# Surrogate-model predictions for possibly hypothetical materials

Zr5Nb5Al2Si4 (01-12) in P-3m1, trigonal by ML-r2SCAN meta-GGA -> surface energy 2.16 J/m2
AgPr2(CN2)2F3 in C2/c, neutral Ag vacancy, Ag-rich by ML-r2SCAN meta-GGA -> formation energy 0.94 eV
SnSe2 in P-3m1, trigonal, Sb_Sn by ML-r2SCAN+rVV10 with HSE06 band edges (remark: further charges may be stable) -> transition level above valence band (+1/0) 0.80 eV
PtHf3S6 in P-31c, trigonal, neutral V_S, S-rich limit by ML-r2SCAN meta-GGA -> formation energy 2.96 eV
CdCoSnO4 (101) in Imma, orthorhombic, from the bulk band edges by ML-r2SCAN+U -> ionization energy 4.35 eV
Ba2Sr2Pd3 in I2_13, cubic by ML-r2SCAN+rVV10 -> bulk modulus 30.6 GPa
NaAlSi2N4 in Pc, monoclinic, neutral V_N, N-rich limit by ML-r2SCAN+rVV10 -> formation energy 5.64 eV
BaCoV2O8 in P-3, trigonal by ML-r2SCAN meta-GGA (remark: without LO-TO splitting) -> highest zone-center phonon frequency 940 cm-1